Estimates for ideal, clean interfaces

[ML-predicted r²SCAN+rVV10] film of trigonal ZrS2(0001) on trigonal SnS2(0001): work of separation = 0.26 J/m²
[ML-predicted r²SCAN+rVV10] film of cubic HfW2(111) on rutile RuO2(110): work of separation = 5.04 J/m²
[ML-predicted r²SCAN+rVV10] Re(0001) bonded to CaZrO3(001) (remark: this method failed a lab check: a work of adhesion's change between two substrates): work of separation = 1.61 J/m²
[ML-predicted r²SCAN+rVV10] K(110) bonded to baddeleyite-structured ZrO2(111) (remark: this method failed a lab check: a work of adhesion's change between two substrates): work of separation = 0.56 J/m²
[ML-predicted r²SCAN+rVV10] film of cubic Ir(100) on orthorhombic Cs2Se3(010) (remark: this method failed a lab check: work of separation): work of separation = 1.84 J/m²
[ML-predicted r²SCAN+rVV10] film of hexagonal NbB2(10-11) on orthorhombic SrSn(010): work of separation = 1.23 J/m²
[ML-predicted r²SCAN+rVV10] Zn(0001) bonded to TiB(210) (remark: this method has passed no lab check, and failed one on pairs that react): work of separation = 2.64 J/m²
[ML-predicted r²SCAN+rVV10] Im-3m W(100) on R-3m KLaS2(10-14) (remark: this method failed a lab check: work of separation): work of separation = 1.48 J/m²
[ML-predicted r²SCAN+rVV10] Ag(001) bonded to ZnF2(100) (remark: this method has passed no lab check, and failed one on pairs that react): work of separation = 0.48 J/m²
[ML-predicted r²SCAN+rVV10] film of face-centered cubic Ni(111) on hexagonal YCu5(0001): work of separation = 3.9 J/m²
[ML-predicted r²SCAN+rVV10] Cd(0001) bonded to InTaO4(010) (remark: this method failed a lab check: a work of adhesion's change between two substrates): work of separation = 0.75 J/m²
[ML-predicted r²SCAN+rVV10] film of fcc Au(110) on cubic Ir(110): work of separation = 3.34 J/m²